Machine-learning estimates, not calculations

Cu(100) deposited on RbLuO2(10-14) by ML-predicted r2SCAN+rVV10 (remark: this method failed a lab check: work of separation) => W_sep 0.8 J/m2
monoclinic MoO2(10-1) deposited on Li2S(110) by ML-predicted r2SCAN+rVV10 (remark: this method failed a lab check: work of separation) => W_sep 0.8 J/m2